# Machine-learning estimates for materials that may not exist

Within ML-r²SCAN+rVV10 with HSE06 band edges, Sb_{Sn} in triclinic ordered SnSe0.75S0.25 in No. 2 (optimal growth conditions for forming the defect) (remark: further charges may be stable) is found to have a formation energy with Fermi level in mid gap of 0.4 eV.

the WC(10-10) (P-6m2)/SnO2(110) (P4_2/mnm) interface, fit 2 was studied in ML-r²SCAN+rVV10 with HSE06 band edges (remark: this method failed a lab check), where its electron barrier equals -0.1 eV.